Fm-3m HoTe(100) on Pm-3m BaZrO3(100), fit 2 by ML-r2SCAN+rVV10 (remark: this method failed a lab check) → work of separation 0.92 J/m²
junction between In0.25Ga0.75As0.6875Sb0.3125 and InAlP (75% In) on InP(110) by ML-HSE06 with spin–orbit coupling (remark: this method failed a lab check) → electron barrier from the first layer into the second 0.30 eV
ZnIr6Fe (P4/mmm) by ML-r²SCAN → plasma frequency 4.36 eV
amorphous Y57Si32B11 oxynitride with 18% N by ML-r²SCAN (remark: a learned potential made the glass) → static dielectric constant 13.5
AlTa (P4/nmm) by ML-r²SCAN → estimated band gap 0.00 eV
CaSnSbP (R3), Ca on Sn's site, in the growth that favours it most by ML-r2SCAN with HSE06 band edges (remark: further charges may be stable) → formation energy with Fermi level in mid gap 1.47 eV
NdSe(100) [Fm-3m]/ScSe(100) [Fm-3m] by ML-r2SCAN+rVV10 (remark: this method failed a lab check) → work of separation 0.90 J/m²
FeBr2 bilayer by ML-r2SCAN+rVV10 (remark: this method failed a lab check) → work of separation 0.214 J/m²
Hf3MgC2(10-10) (P63/mmc) by ML-PBEsol → surface energy 1.86 J/m²
Hg5Ni3 (Cmmm) by ML-r²SCAN → bulk modulus 91 GPa
Mg2MnO4 (P4122) by ML-HSE06 → estimated band gap 4.14 eV
C2H6BaN8O4 (C2/c), neutral vacant H site (VH), hydrogen-rich environment by ML-r2SCAN+rVV10 → formation energy 2.38 eV
MoHfV(0001) (P3m1) by ML-r²SCAN → surface energy 2.36 J/m²
Zr4CuGe (I422), (111) surface by ML-r²SCAN → surface energy 1.87 J/m²
Co3Sn4Sb4Ru (P2/m) by ML-PBEsol → bulk modulus 114 GPa
melt-quenched amorphous silicon-selenium (28 at.% Si and 72 at.% Se, mass density 2.890 g cm⁻³) by ML-r2SCAN+rVV10 (remark: a learned potential made the glass) → formation energy -0.10 eV/atom
MgBe4S5(101) (I-4) by ML-r2SCAN+rVV10 → surface energy 0.90 J/m²
melt-quenched amorphous In-W-Si-O (cation ratio In:W:Si = 55:23:22) by ML-r2SCAN+rVV10 (remark: a learned potential made the glass) → density 5.88 g/cm³
Ga3Sr3SbSi2O14(10-10) (P321), from the bulk band edges by ML-HSE06 → ionization potential 8.29 eV
Al2ZnS4 (I-4) by ML-r²SCAN → electronic permittivity 4.70
SnTaScO6 (P42nm) by ML-r²SCAN (remark: without LO-TO splitting) → highest zone-center phonon frequency 818 cm⁻¹
Cs6Ta5VBrF35 (P1) by ML-r²SCAN → electronic permittivity by r2SCAN 2.18
Be6TaZrS3N3 (P-1) by ML-r²SCAN → electronic permittivity 10.2
Zr3B2 (P4/mbm) by ML-r²SCAN → resistivity at 300 K 52 μΩ cm
spinel MnCo2S4 by ML-r2SCAN+rVV10 (remark: without LO-TO splitting) → highest zone-center phonon frequency 403 cm⁻¹
a-Ta0.9Zr0.1O1.49N0.64 deposited on 4H-SiC by ML-r2SCAN with hybrid band edges (remark: a learned potential made the glass; this method failed a lab check) → electron barrier -0.31 eV
junction between InAs and In0.1875Al0.75Ga0.0625As on InP(110) by ML-HSE06 with spin–orbit coupling (remark: this method failed a lab check) → hole barrier from the first layer into the second 0.49 eV
amorphous B54W35Al7O4 at 2.915 g/cm³ by ML-r2SCAN+rVV10 (remark: a learned potential made the glass) → formation energy 0.13 eV/atom
Hf2Tb2O5S2 (I4/mmm) by ML-r²SCAN → electronic permittivity by r2SCAN 4.82
YNi3/Ga2AsSb(001) interface by ML-r²SCAN → interface energy -0.32 J/m²
AlTaO4 (Pbcn), Br on O's site by ML-r2SCAN with HSE06 band edges (remark: further charges may be stable) → transition level above valence band (+1/0) 4.51 eV
melt-quenched amorphous silicon-arsenic-antimony-selenium-sulfur (24 at.% Si, 14 at.% As, 28 at.% Sb, 24 at.% Se and 10 at.% S) by ML-r2SCAN+D3 (remark: a learned potential made the glass) → formation energy -0.11 eV/atom